Rough figures, taken from calculations and perturbed at random.

The impurity transfer energy from bulk GaN to bulk In$_{0.25}$Ga$_{0.75}$N obtained with approximate r2SCAN for an interstitial fluorine atom at the interface of In$_{0.25}$Ga$_{0.75}$N grown on (0001)-oriented GaN (2.85×10¹⁴ cm⁻²) is -0.74 eV.
With approximate r2SCAN, the impurity transfer energy from bulk GaSb to bulk InAs for Cu as an interstitial at the interface of InAs on GaSb(001) (1.33×10¹⁴ per cm²) is -0.2 eV.
Entry for C in place of Ge or Si at the interface of Ge on Si(110) (1.59×10¹⁴ per cm²): approximate r2SCAN partitioning energy (bulk Ge minus bulk Si) = about 0.25 eV.
For the ΔE for impurity transfer (bulk Ge → bulk Si$_{0.5}$Ge$_{0.5}$) for Se in place of Ge or Si at the interface of Si0.5Ge0.5 on Ge(001) (1.55×10¹⁴ per cm²) (remark: the alloy is an ordered stand-in), the approximate r2SCAN value is -0.04 eV.
With exchange and correlation described by approximate r2SCAN, the E(solute in Ge) − E(solute in Si$_{0.25}$Ge$_{0.75}$) for interstitial Cu at the Ge/Si$_{0.25}$Ge$_{0.75}$(001) interface (1.59×10¹⁴ cm⁻²) (remark: another sort of site lies lower; the alloy is an ordered stand-in) is 0.18 eV.
In approximate HSE06, the impurity transfer energy from bulk GaAs to bulk In$_{0.5}$Ga$_{0.5}$P associated with Te in place of As or P at the interface of In0.5Ga0.5P on GaAs(001) (1.56×10¹⁴ per cm²) is about 0.04 eV.
For Sn replacing Ga or In at the interface of In$_{0.5}$Ga$_{0.5}$As grown on InP(001) (1.43×10¹⁴ cm⁻²), we find the approximate r2SCAN impurity transfer energy from bulk InP to bulk In$_{0.5}$Ga$_{0.5}$As to be about -0.2 eV.
For Mn in place of Ga or In at the interface of In0.25Ga0.75As on GaAs(001) (1.56×10¹⁴ per cm²), we find the approximate HSE06 impurity transfer energy from bulk GaAs to bulk In$_{0.25}$Ga$_{0.75}$As to be -0.27 eV.
[approximate r2SCAN] The ΔE for impurity transfer (bulk Ge → bulk Si$_{0.5}$Ge$_{0.5}$) for substitutional P on Ge or Si sites at the Si$_{0.5}$Ge$_{0.5}$/Ge(001) interface (1.55×10¹⁴ cm⁻²) (remark: the alloy is an ordered stand-in) is -0.25 eV.
For Bi substituting for Ge or Si at the interface of Ge grown on Si$_{0.25}$Ge$_{0.75}$(001) (1.59×10¹⁴ cm⁻²) (remark: the alloy is an ordered stand-in), the approximate HSE06 E(solute in Ge) − E(solute in Si$_{0.25}$Ge$_{0.75}$) is about 0.24 eV.
For reference, the approximate r2SCAN impurity transfer energy from bulk GaN to bulk In$_{0.25}$Ga$_{0.75}$N for As incorporated on the N sublattice at the In$_{0.25}$Ga$_{0.75}$N-on-GaN(0001) interface (2.85×10¹⁴ cm⁻²) is -0.25 eV.
As for Ga replacing Al or In at the interface of In$_{0.5}$Al$_{0.5}$As grown on InP(001) (1.43×10¹⁴ cm⁻²), the impurity transfer energy from bulk InP to bulk In$_{0.5}$Al$_{0.5}$As with approximate HSE06 comes out at -0.08 eV.
